Estimated by a model fitted to DFT

When CuAu (101) deposited on Re-terminated ReB2 (0001) is calculated with ML-predicted r2SCAN+rVV10 (remark: this method has passed no lab check, and failed one on pairs that react), the work of separation is 3.74 J/m².